Approximate values from a learned model for known or invented materials

Ac1 F1 O1 in Pnma by ML-r2SCAN => highest longitudinal phonon frequency at gamma 504 cm-1
Mg1 Se1 in F-43m by ML-r²SCAN+rVV10 => highest longitudinal phonon frequency at gamma 340 cm-1
Cd1 Te1 in F-43m by ML-r²SCAN+rVV10 => highest longitudinal phonon frequency at gamma 161 cm-1
Ca3LaSi4N8 in Pbca by ML-r2SCAN => highest longitudinal phonon frequency at gamma 1031 cm-1
Ag2 O4 S1 in I-42m by ML-r2SCAN => highest longitudinal phonon frequency at gamma 1142 cm-1
As1 La1 S2 Sc1 Se4 in P1 by ML-r²SCAN+rVV10 => highest longitudinal phonon frequency at gamma 369 cm-1
Ge1 P3 Rb2 Se10 in Amm2 by ML-r²SCAN+rVV10 => highest longitudinal phonon frequency at gamma 485 cm-1
InSnFeF6 in P1 by ML-r²SCAN+U+rVV10 => highest longitudinal phonon frequency at gamma 505 cm-1
S13 Sr15 Te3 in I4/m by ML-r²SCAN+rVV10 => highest longitudinal phonon frequency at gamma 276 cm-1
SrMg3(V2O7)2 in P-1 by ML-r2SCAN => highest longitudinal phonon frequency at gamma 1004 cm-1
C1 O3 Sc1 in C2/c by ML-r²SCAN+U => highest longitudinal phonon frequency at gamma 1624 cm-1
Ga1 H1 O2 in Pmn2_1 by ML-r2SCAN => highest longitudinal phonon frequency at gamma 2893 cm-1
Cu1 O1 Sc1 Te1 in P4/nmm by ML-r2SCAN => highest longitudinal phonon frequency at gamma 586 cm-1
Ba1 Mg2 Nb1 O12 P3 in P-1 by ML-r²SCAN+U => highest longitudinal phonon frequency at gamma 1209 cm-1
Cl1 Co2 O4 P1 in P2_1/m by ML-r²SCAN+U => highest longitudinal phonon frequency at gamma 1208 cm-1
Sn(NO3)2 in P-3m1 by ML-r2SCAN => highest longitudinal phonon frequency at gamma 1597 cm-1
Ba1 O2 S2 Sr1 Zn2 in P1 by ML-r2SCAN => highest longitudinal phonon frequency at gamma 591 cm-1
Ba1 N1 S4 V3 in P2_1 by ML-r2SCAN => highest longitudinal phonon frequency at gamma 759 cm-1
O8 Pd1 W2 in P-1 by ML-r²SCAN+U+rVV10 => highest longitudinal phonon frequency at gamma 984 cm-1
C27 Si26 Zr1 in F-43m by ML-r2SCAN => highest longitudinal phonon frequency at gamma 974 cm-1
Ba3 F8 Pb1 in I4/mmm by ML-r2SCAN => highest longitudinal phonon frequency at gamma 347 cm-1
Br6 Rb3 Y1 in P2_1/c by ML-r²SCAN+rVV10 => highest longitudinal phonon frequency at gamma 215 cm-1
Ag2 Ba1 Ca1 F2 O2 in P4mm by ML-r2SCAN => highest longitudinal phonon frequency at gamma 538 cm-1
AgGaSe2 in Pna21 by ML-r2SCAN => highest longitudinal phonon frequency at gamma 267 cm-1
Ba3V2H2O5 in Immm by ML-r2SCAN => highest longitudinal phonon frequency at gamma 1363 cm-1
Gd1 O12 P4 Rb1 in P2_1/c by ML-r2SCAN => highest longitudinal phonon frequency at gamma 1330 cm-1
Ag2ZnSiSe2S2 in C2 by ML-r2SCAN => highest longitudinal phonon frequency at gamma 513 cm-1
Ce1 S3 Sm1 in Pna2_1 by ML-r2SCAN => highest longitudinal phonon frequency at gamma 325 cm-1
Ba3 Cr1 H15 Mg3 in P1 by ML-r2SCAN => highest longitudinal phonon frequency at gamma 1612 cm-1
Se3 Y1 in P2_1/m by ML-r²SCAN+rVV10 => highest longitudinal phonon frequency at gamma 280 cm-1
AgCa(CO3)2 in P-1 by ML-r2SCAN => highest longitudinal phonon frequency at gamma 1572 cm-1
Ca5 S1 Se4 in I4/mmm by ML-r²SCAN+rVV10 => highest longitudinal phonon frequency at gamma 304 cm-1